Estimates for ideal, clean interfaces

Task: estimate the ML-predicted r²SCAN+rVV10 result for Fm-3m Th(100) on Pnnm Zr2Se(110).
Answer: work of separation (WoS) 2.57 J/m²